Estimated by a model fitted to DFT

Calculations on Pnma Sb2Se3(100) on P21/m Bi2In4S9(001) with ML-r²SCAN+rVV10 yield an interfacial work of separation of 0.5 J m⁻².

With ML-r²SCAN+rVV10, we obtain for Pm-3n Nb₃Ge(111) on top of R-3m Bi₂GeTe₄(0001) (remark: this method failed a lab check: work of separation) an interfacial work of separation of 2.2 J m⁻².

With ML-r²SCAN+rVV10, we obtain for Pm-3m HoHg(100) on R-3m MoB2(10-14) an interfacial work of separation of 3.3 J m⁻².

With ML-r²SCAN+rVV10, we obtain for Fm-3m PtIn2(111) on Pm-3m NbIr3(100) an interfacial work of separation of 3.2 J m⁻².

Calculations on Imma BaAg2(011) on R-3m PtCoO2(11-20) with ML-r²SCAN+rVV10 yield an interfacial work of separation of 2 J m⁻².

With ML-r²SCAN+rVV10, we obtain for Fm-3m Au(110) on P6322 Ni3N(10-11) an interfacial work of separation of 3.7 J m⁻².

With ML-r²SCAN+rVV10, we obtain for lithiophosphate-type Li₃PO₄(010) with a Rh(001) overlayer (remark: this method failed a lab check: a work of adhesion's change between two substrates) an interfacial work of separation of 0.8 J m⁻².

Calculations on P6₂22 NbSi₂(0001) on top of R-3m Bi₂Te₂Se(0001) with ML-r²SCAN+rVV10 (remark: this method failed a lab check: work of separation) yield an interfacial work of separation of 0.9 J m⁻².

With ML-r²SCAN+rVV10, we obtain for R-3m As(0001) on P42/m PdS(110) (remark: this method failed a lab check: work of separation) an interfacial work of separation of 0.5 J m⁻².

With ML-r²SCAN+rVV10, we obtain for P-3m1 HfSe₂(0001) on top of Fm-3m MgSe(100) an interfacial work of separation of 0.3 J m⁻².

Calculations on ZrO₂(101) (tetragonal zirconia type) with a Re(0001) overlayer with ML-r²SCAN+rVV10 (remark: this method failed a lab check: a work of adhesion's change between two substrates) yield an interfacial work of separation of 1.6 J m⁻².

With ML-r²SCAN+rVV10, we obtain for Pm-3m ScAl₃(111) on top of R-3 CaPdF₆(11-20) (remark: this method failed a lab check: work of separation) an interfacial work of separation of 4 J m⁻².